At the ML-r²SCAN level, AcAsS (I4/mmm) shows an imaginary part of the dielectric constant due to interband transitions at 1 eV of 3.14. According to ML-r2SCAN+rVV10, a CsBr(110)/Ca₂ZnN₂(001) stack, fit 2 has a dipole potential step across the interface of -0.16 eV. According to ML-r²SCAN, YPt₃Cu₂ (P6/mmm) has a T_vis of a 10 nm film of 19.8 %. At the ML-r²SCAN level, YMg2Co2 (P4/mbm) shows an unscreened free-carrier plasma energy ħω_p of 2.02 eV. According to ML-r2SCAN+rVV10 and r2SCAN, Sr₂BaSnSe₄ (P2/m) has a max. polar LO freq. of 191 cm-1. According to ML-r2SCAN+rVV10, AlTe (P63/mmc) (at 300 K) has a median τ of heat-carrying phonons of 45 ps. At the ML-r2SCAN+rVV10 shifted to the HSE06 gap level, Cs4RbNaBi2 (P-6m2) shows a predicted onset energy in excess of the band gap E_g of 0.417 eV. At the ML-r2SCAN and HSE06 level, Mg₄EuO(BO₃)₃ (Cm) shows a maximum piezoelectric strain constant in shear of 16.4 pC/N. At the ML-r²SCAN level, Ca₉Zn₅Pt₄ (P4/mmm) shows a reflectivity at 650 nm of 69.4 %. According to ML-HSE06, Ba₄As₄Se₁₁ (Amm2) has a predicted minimum direct band gap of 1.76 eV. At the ML-r²SCAN level, SrMgAl₃NiAu₆ (Pmmm) shows a current spin polarisation P of 10 %. At the ML-r2SCAN+rVV10 level, In₂Ni₂Sb₂TeSe₆ (Cm) shows an imaginary dielectric function ε_2(633 nm) of 16.9. According to ML-r2SCAN+rVV10, Cs₂Cr₄O₇ (P2₁/c) has a splitting of the top two valence bands of 0.004 eV. At the ML-r²SCAN level, YLa₃As₄ (Cmmm) shows an imaginary part of the dielectric constant due to interband transitions at 2 eV of 8.4. At the ML-r²SCAN level, BaPdAsO6 (P312) shows a vibrational free energy F_vib at T = 100 K of 65.5 meV per atom. At the ML-r2SCAN+rVV10 level, CaZnGa2 (P4/nmm) shows a lowest plasmon excitation energy of 13.1 eV. According to ML-r²SCAN, Sr₂NiGa₃ (Pmm2) has an imaginary part of the dielectric constant due to interband transitions at 5 eV of 4.74. At the ML-r²SCAN level, Ba₂Mg₂₁ZnPt₂Rh₉Au₃ (Cm) shows a formation enthalpy with spin-orbit coupling of -0.45 eV per atom. At the ML-r²SCAN level, Tl₁₂Ti₅O₁₆ (110) (I-43m) (from the bulk band edges) shows an electron affinity of 2.94 eV. According to ML-r2SCAN+rVV10, In2TeS2 (I41md) has a vibrational free energy F_vib at T = 298 K of -37 meV per atom. According to ML-r²SCAN, ZrScNi₂IrPt₂ (F-43m) has a ρλ of 16.7 ×10⁻¹⁶ Ω m². At the ML-r²SCAN level, La5Ir4Zn (P4/mmm) shows a shear wave velocity of 1.34 km s⁻¹. At the ML-r²SCAN level, Y₃ZnCuPt₂ (P-1) shows a magnetization M of 0.001 Bohr magnetons per atom. According to ML-r2SCAN+rVV10, H₂₇PtC₃₀Br₄N₉ (P2₁/m) has an atomization energy per atom of 4.96 eV per atom. At the ML-r²SCAN level, Cu₃AlTe₂S₂ (Cmm2) shows a C11 of 92 GPa. According to ML-r2SCAN with HSE06 band edges, a film of ScPd₃ on GaSb(001) (remark: this method failed a lab check) has a Schottky barrier Φ_p of 0.22 eV. According to ML-r2SCAN+rVV10, KEuMgTe₃ (Cmmm) has a density of states at the Fermi level with spin-orbit coupling of 0.599 per eV per atom. According to ML-r²SCAN, MgSnAsP (I2₁2₁2₁) has a polaronic binding energy of a hole of 11.7 meV. At the ML-r²SCAN level, CaCo₆P₂ (Cmmm) shows a magnetization M of 0.850 Bohr magnetons per atom. At the ML-r2SCAN+rVV10 level, Y₄PBr₆ (Pbam) shows an rms Fermi velocity ⟨v_F²⟩^(1/2) of 3.64 ×10⁵ m/s. According to ML-r²SCAN, YAu₃Ga₄ (P4/mmm) has a lowest plasmon excitation energy of 13.2 eV. According to ML-r2SCAN+rVV10, CrSiB12S2O3 (P-1) has a C44 of 84.6 GPa.